Learned estimates of DFT results for real and hypothetical materials (not first-principles results).

crystal; space group; system; method; remark; result
a-Fe44Ga45Mo11 (density 2.312 g/cm³); -; -; ML-r2SCAN+rVV10; a learned potential made the glass; formation energy 0.18 eV/atom
non-crystalline Al0.61Ti0.27Si0.12O1.695; -; -; ML-DFT (r2SCAN); a learned potential made the glass; static dielectric constant 11.4
ZnTeO4; P2/c; O vacancy (V_{O}) diffusion, ion charge: -2, path: the easiest; ML-r2SCAN on a learned potential's paths; -; migration barrier 0.98 eV
HfMoNi; P4/nmm; (001) surface; an ML model of the study of adsorption in HSE06+D4 (starting from r2SCAN's structures); -; adsorption energy of H by HSE06+D4 -0.96 eV
ScRu3As2; Cmmm; -; ML-DFT (r2SCAN); -; estimated band gap 0.00 eV
AlP0.25Sb0.75/In0.1875Al0.25Ga0.5625Sb on In0.125Al0.875Sb(001); -; -; ML-HSE06 with spin–orbit coupling; this method failed a lab check; hole barrier from the first layer into the second -0.34 eV
LiIr2(PS4)3; P21/c; -; ML-r2SCAN+U; -; mean electron effective mass 2.8 m_e
RuTe2; Pnnm; Ga_{Te} defect; ML-hybrid DFT (HSE06); further charges may be stable; transition level above valence band (0/-1) 0.03 eV
bilayer MoCoTeO6; -; -; ML-r2SCAN+rVV10; this method failed a lab check; work of separation 0.543 J/m²
Fe4Si6B44C3; Cc; -; ML-DFT (r2SCAN); without LO-TO splitting; highest zone-center phonon frequency 1178 cm-1
C12H11NO6; P-1; -; ML-hybrid DFT (HSE06); -; estimated band gap 3.25 eV
La0.5Bi0.5Al0.75Sc0.25O3/KNbO3 grown on LSAT(001); -; -; an ML model of a dielectric-dependent hybrid with spin–orbit coupling; this method failed a lab check; electron barrier from the first layer into the second -1.69 eV
film of cubic Rb2O(111) on cubic Mg3NF3(100); -; -; ML-r2SCAN+rVV10; this method failed a lab check; work of separation 0.42 J/m²
Ir(111)–ZnWO4(010) interface; -; -; ML-r2SCAN+rVV10; this method failed a lab check; work of separation 1.02 J/m²
LuTa2Ge2WC; P4/nmm; -; ML-DFT (r2SCAN); -; bulk modulus 183 GPa
Mg2GaSbO6; C2/m; -; ML-r2SCAN+rVV10, without spin-orbit coupling, averaged at 300 K, over all directions; -; mean hole mass 2.61 mₑ
crystalline ZrN on amorphous ZrO2; -; -; ML-DFT (r2SCAN); a learned potential made the glass; unrelaxed work of separation 2.61 J/m²
Bi6Mg16O25; C2/m; -; ML-hybrid DFT (HSE06); -; estimated band gap 2.63 eV
SrGaF5; C2/c; -; ML-hybrid DFT (HSE06); -; electronic permittivity 1.98
non-crystalline S11Ta40Te49; -; -; ML-r2SCAN+rVV10; a learned potential made the glass; Young's modulus 45.1 GPa
cubic ScPt3(100) deposited on tetragonal BaWO4(001); -; -; ML-r2SCAN+rVV10 with HSE06 band edges; this method failed a lab check; electron barrier 1.71 eV
CdIn2Br4; Pbam; (001) surface; ML-DFT (r2SCAN); -; surface energy 0.10 J/m2
non-crystalline C29H13O13Si45 (density 1.880 g/cm³); -; -; ML-DFT (r2SCAN); a learned potential made the glass; static dielectric constant 7.08
LaTa3O9; Pnma; F_{O} defect, at the defect's most favorable μ limit; ML-r2SCAN with HSE06 band edges; further charges may be stable; formation energy with Fermi level in mid gap -1.43 eV